Surrogate-model predictions for known or invented materials.

Crystal & Symmetry & Case & Functional & Remark & Result \\
\hline
Si-Sr-Ge-Mg-O glass (cation ratio Si:Sr:Ge:Mg = 62:18:12:8) & - & - & ML-r²SCAN & a learned potential made the glass & ε$_{s}$ 6.47 \\
cubic CaS(100)/tetragonal CuInS$_{2}$(110) interface, fit 2 & - & - & ML-r2SCAN+rVV10 with HSE06 band edges & - & VBO (CaS − CuInS$_{2}$) -1.12 eV \\
Li$_{2}$SrMg$_{2}$Si$_{2}$ & P4/n & - & ML-r2SCAN+rVV10 & - & bulk modulus B 44.5 GPa \\
ZrTi$_{2}$Bi & P4$_{2}$/mmc & (102) slab & an ML model of the study of adsorption in HSE06 (starting from r2SCAN's structures) & - & adsorption energy E$_{ads}$ of H at the HSE06 level -1.28 eV \\
β-Ga$_{2}$O$_{3}$(100)/CrP$_{2}$ interface & - & - & ML-r2SCAN with HSE06 band edges & this method failed a lab check & barrier height Φ$_{Bn}$ 1.06 eV \\
β-Al$_{0.75}$In$_{0.25}$GaO$_{3}$/β-Al$_{0.75}$In$_{0.5}$Ga$_{0.75}$O$_{3}$ heterostructure, pseudomorphic on β-Ga$_{2}$O$_{3}$(010) & - & - & an ML model of a dielectric-dependent hybrid+SOC & this method failed a lab check & CBO (β-Al$_{0.75}$In$_{0.5}$Ga$_{0.75}$O$_{3}$ − β-Al$_{0.75}$In$_{0.25}$GaO$_{3}$) -0.56 eV \\
Sn2TeS & Pm & (101) surface & ML-r2SCAN+rVV10 & - & specific surface energy 0.32 J/m2 \\
simmonsite (Na$_{2}$LiAlF$_{6}$) & - & (010) slab, from the bulk band edges & ML-HSE & - & ionization potential 10.58 eV \\